Learned estimates of DFT results for materials that may not exist (not calculations).

Ba2Ti3Nb4O18 (P21/c); ML-r2SCAN+rVV10 shifted to the HSE06 gap; birefringence at 589 nm 0.069